Output of a DFT surrogate for materials that may not exist (not first-principles results).

[ML-r2SCAN+rVV10] Bi4La3Te (space group Pm): ωp = 2.9 eV
[ML-DFT-r2SCAN] Mg8Si8O23 (space group I4/mmm): modulus of rigidity = 79 GPa